# Surrogate-model predictions for possibly hypothetical materials (not simulated directly)

CdB2Te4 (Fd-3m) by ML-DFT-r2SCAN -> vibrational free energy (100 K) 34.0 meV/atom
Hf2FeIr2CuZn2 (P-4m2) by ML-DFT-r2SCAN -> universal anisotropy index 3.3
Y6Sc2Sn4Se3S (Cm) by ML-DFT-r2SCAN -> interband ε2 (3 eV) 9.7
Ti3Mo2Zn (Cmmm) by ML-DFT-PBEsol -> magnetisation 0.040 T
Zn2As2O7 (C2/c), Cl on O's site, in the growth that favours it most by ML-r²SCAN with HSE06 band edges (remark: further charges may be stable) -> formation energy with Fermi level at valence band top (charge 0) 2.08 eV
In3PS2 (Immm) by ML-DFT-r2SCAN -> resistivity times mean free path along best axis 13.5 ×10⁻¹⁶ Ω m²
Na2Nb6MgCl18 (R-3) by ML-r²SCAN+U -> vibrational free energy (100 K) 33.0 meV/atom
GeSrSnO3 (C2/m) by ML-DFT-r2SCAN -> Poisson ratio 0.271